Machine-learning estimates, not calculations

We ran estimated HSE on P on Si's site next to interstitial vanadium (V, which isn't a vacancy) in α-quartz SiO2 (P3221) and found that its pairing energy for (P_Si-vanadium_i)[+3] formed from P_Si[+1] + vanadium_i[+2] (positive if bound) is -1.81 eV.

When an In dopant on a Si site adjacent to an interstitial F atom (In_Si–F_i) in hafnon (HfSiO4) is calculated with ML-HSE, the pairing energy for (In_Si-F_i)[0] formed from In_Si[0] + F_i[0] (positive if bound) is 1.34 eV.

We ran estimated HSE on Sc on Si's site next to Si on N's site in beta-Si3N4 (P63/m) and found that its pairing energy for (Sc_Si-Si_N)[−2] formed from Sc_Si[−1] + Si_N[−1] (positive if bound) is -0.81 eV.

When a substitutional Pt impurity adjacent to an interstitial Cl atom (Pt_Si–Cl_i) in Si is calculated with surrogate HSE, the pairing energy for E_F at the VBM (positive if bound) is 0.52 eV.